amorphous SiTaAlON (26.4 at.% Si, 5.4 at.% Ta, 2 at.% Al, 59.5 at.% O and 6.6 at.% N)
functional: an ML model of a learned potential
specific mass: 3.1 g/cm³

Al8Zn2InGa in P21/m
functional: ML-DFT-HSE06
estimated band gap E_g: 0.0 eV

cubic AlP (110)/tetragonal ScVO4 (101)
functional: ML-r²SCAN+rVV10 with HSE06 band edges
valence band discontinuity ΔE_v (positive if higher in AlP): 2.8 eV

ScLuSi2Se6 in R3
functional: ML-DFT-r2SCAN
bulk modulus B: 21 GPa

amorphous Te-Ga-Se-Si (33 at.% Ga, 21 at.% Se and 11 at.% Si, balance Te)
functional: ML-r²SCAN+D3
remark: a learned potential made the glass
estimated gap without tail states: 1.6 eV

amorphous Si94Ta6 oxynitride with 40% N
functional: ML-DFT-HSE06
remark: a learned potential made the glass
estimated bandgap with tail states: 3.6 eV

MgPdTeO6 in Pnc2
functional: ML-DFT-r2SCAN
shear modulus μ: 91 GPa

BeSb2O6 in Pca21
functional: ML-DFT-r2SCAN
electronic dielectric permittivity ε_el (r2SCAN meta-GGA): 4.0

MnCo2Ge2 in P-3m1
functional: ML-DFT-r2SCAN
shear modulus μ: 60 GPa

La4Rh3/6H-SiC (0001) interface
functional: ML-DFT-r2SCAN
interface energy per unit area: 1.4 J/m^2

Ca3Au on AlSb(001)
functional: ML-r²SCAN with HSE06 band edges
remark: this method failed a lab check
barrier height Φ_Bn: 0.4 eV

amorphous germanium indium zinc oxide (In/(Ge+In+Zn) = 0.18, Zn/(Ge+In+Zn) = 0.11)
functional: ML-r²SCAN with HSE06's shift
remark: a learned potential made the glass; this method failed a lab check
estimated Tauc bandgap E_g: 3.5 eV

rock-salt HoS (100)/cubic NaCl (100) contact
functional: ML-r²SCAN+rVV10 with HSE06 band edges
remark: this method failed a lab check; 4f levels left out
barrier height Φ_Bn: 0.7 eV

tin(II) tetraborate in Pmn21, N-for-O substitution (NO), in the growth regime where the defect forms most readily
functional: ML-r²SCAN with HSE06 band edges
remark: further charges may be stable
defect formation energy at mid-gap: 0.6 eV

MoSi2 (110)–ML antimonene interface
functional: ML-r²SCAN+rVV10 with HSE06 band edges
remark: this method failed a lab check
barrier height Φ_Bn: 0.7 eV

BiGa2CrO6 in C2/c, Ga migration by the vacancy mechanism, charge: 2, path: the easiest
functional: ML-HSE06 on a learned potential's paths
E_m: 1.7 eV

Ru (0001) bonded to orthorhombic perovskite-type NaTaO3 (001)
functional: ML-r²SCAN+rVV10 with HSE06 band edges
barrier height Φ_Bn: 0.5 eV

Ti3Mo2As3 in I4/mmm, (001) surface
functional: ML-RPBE
N adsorption energy (RPBE): 0.4 eV

PbBiVO5 in C2/m
functional: ML-DFT-r2SCAN
high-frequency dielectric constant ε_∞: 5.0

Y2LiH6 in Fm-3m, (111) surface
functional: ML-DFT-r2SCAN
surface energy: 0.7 J/m^2

SrB2S4 in P21/c, Cl on S's site, in the growth that favours it most
functional: ML-r²SCAN with HSE06 band edges
remark: further charges may be stable
defect formation energy at mid-gap: 1.7 eV

YRhIn4Sb in P4/mmm, neutral Sb monovacancy (VSb), Sb-rich limit
functional: ML-r²SCAN+rVV10
formation enthalpy: 1.1 eV

a-Al2O3/crystalline MoTiN2 interface, interfacial oxygen 7 nm⁻²
functional: ML-DFT-r2SCAN
remark: a learned potential made the glass
work of adhesion W_ad for rigid separation: 3.3 J/m^2

monolayer GaS on VN(100)
functional: ML-r²SCAN+rVV10 with HSE06 band edges
remark: this method failed a lab check
barrier height Φ_Bn: 0.4 eV

amorphous Mg21S3Te76
functional: ML-r²SCAN+rVV10
remark: a learned potential made the glass
gravimetric density: 5.2 g/cm³

Ac3HfVO7F4 in C2/m
functional: ML-DFT-r2SCAN
estimated band gap E_g: 3.3 eV

titanium disulphide in Pnnm, (010) facet
functional: ML-DFT-r2SCAN
electron work function: 5.9 eV

amorphous Ta-Se-P (30 at.% Se and 12 at.% P, balance Ta)
functional: ML-r²SCAN+rVV10
remark: a learned potential made the glass
energy of formation: -0.5 eV per atom

BaYZr4N7 in P63mc
functional: ML-DFT-r2SCAN
ε(0): 46

MnWIn4 in C2/m
functional: ML-DFT-r2SCAN
ΔE_f: 0.1 eV per atom

ZrNb3N4 in Pm-3m, N vacancy migration, path: the easiest
functional: ML-r²SCAN on a learned potential's paths
E_m: 2.0 eV

palmierite-type Ba3P2O8 (0001)/rhombohedral NaTmS2 (10-14), lattice match 2
functional: ML-r²SCAN+rVV10 with HSE06 band edges
remark: 4f levels left out
valence band discontinuity ΔE_v (positive if higher in Ba3P2O8): -1.8 eV